Values estimated by a neural network for materials that may not exist (not calculations)

trigonal Ag2C2O6Sr (space group No. 147); ML-HSE06; estimated E_gap: 3.80 eV
LaMgRhMo (space group F-43m); ML-HSE06; estimated E_gap: 0.00 eV
orthorhombic Be7CaCd7Te16Zn (space group No. 29); ML-HSE06; estimated E_gap: 2.48 eV
orthorhombic BBiO6Sc (space group No. 58); ML-HSE06; estimated E_gap: 0.00 eV
rhombohedral Cu2Mn3STe7 (space group No. 160); ML-HSE06; estimated E_gap: 0.00 eV
CsK2CrO4 (space group I-42m); ML-HSE06; estimated E_gap: 2.38 eV
tetragonal Be6Ge3N6O13S2Zn4 (space group No. 119); ML-HSE06; estimated E_gap: 3.99 eV
Nd3Sb5O12 (space group I-43m); ML-HSE06 (remark: 4f levels left out); estimated E_gap: 4.27 eV
orthorhombic rubidium niobium telluride (Rb3NbTe4) (space group No. 62); ML-HSE06; estimated E_gap: 1.96 eV
monoclinic CsK3Pr2S8Sb2 (space group No. 8); ML-HSE06 (remark: 4f levels left out); estimated E_gap: 2.43 eV
orthorhombic Cu2O3Si (space group No. 19); ML-GW (G0W0 from r2SCAN); estimated E_gap: 2.01 eV
TiNbTe4 (space group P2/c); ML-HSE06; estimated E_gap: 0.00 eV